Crystal & Symmetry & System & Method & Remark & Result \\
\hline
AgSi2BO6 & C2/c & - & ML-r²SCAN & - & CBM effective mass 0.58 m0 \\
cadmium bismuth selenide CdBi$_{4}$Se$_{7}$ & No. 12 & (51$\bar{2}$) surface & ML-r²SCAN & - & surface formation energy 0.29 J/m2 \\
interface of LaAl$_{0.25}$Y$_{0.75}$O$_{3}$ with BaSnO$_{3}$, (001) orientation, at the in-plane lattice constant of PrScO$_{3}$ & - & - & an ML model of a dielectric-dependent hybrid with spin–orbit coupling & this method failed a lab check & VBM of LaAl$_{0.25}$Y$_{0.75}$O$_{3}$ relative to BaSnO$_{3}$ 0.65 eV \\
interface of In$_{0.25}$Ga$_{0.75}$As with In$_{0.25}$Ga$_{0.75}$P, (001) orientation, at the in-plane lattice constant of GaAs & - & - & ML-HSE06 with spin–orbit coupling & this method failed a lab check & CBM of In$_{0.25}$Ga$_{0.75}$P relative to In$_{0.25}$Ga$_{0.75}$As 0.49 eV \\